At the ML-r2SCAN+rVV10 level, amorphous Zr79Al17Mg4 oxide (remark: a learned potential made the glass) shows a density of 5.14 g/cm³.